Calculated results with some random noise added

Calculations on W on Hf's site next to interstitial H in monoclinic HfO2 in P21/c with approximate DFT-HSE06 yield a (2+/1+) level relative to the valence band maximum of 3.12 eV.

Calculations on a Cl dopant on a C site complexed with a B dopant on a Si site in 4H-SiC with approximate DFT-HSE06 yield a binding energy of the complex (EF = Ev + Eg/2, energy released on pairing) of 3.2 eV.